compound, symmetry, case, functional, result
TiNi2Ga on α-Ga2O3(0001), -, -, ML-r2SCAN, interfacial energy -0.4 J m-2
CH4N6, P21/c, -, ML-r2SCAN, CBM effective mass 9 m₀
monolayer α-In2Se3 (octahedral In down) on Re(0001), -, -, ML-r2SCAN+rVV10, W_ad (unrelaxed) 2.9 J m-2
β-titanium, -, Ga at infinite dilution, ML-r2SCAN, heat of solution with respect to the pure elemental solute -1.2 eV